{"compound": "ZnO/Al0.0625Ga0.9375N grown on GaN(0001)", "method": "ML-HSE06 + SOC", "remark": "this method failed a lab check", "hole barrier from the first layer into the second [eV]": 0.14}
{"compound": "β-Al0.5In1.5O3/β-Al1.5Ga0.5O3 grown on β-Al0.75In0.5Ga0.75O3(001)", "method": "an ML model of a dielectric-dependent hybrid + SOC", "remark": "this method failed a lab check", "electron barrier from the first layer into the second [eV]": 1.57}
{"compound": "amorphous HfO2–crystalline CrNb interface", "method": "ML-r2SCAN", "remark": "a learned potential made the glass", "unrelaxed work of separation [J/m²]": 3.15}
{"compound": "Bi2ZnAgNi", "space_group": "R3m", "system": "(11-20) slab", "method": "ML-r²SCAN+rVV10", "work function [eV]": 4.40}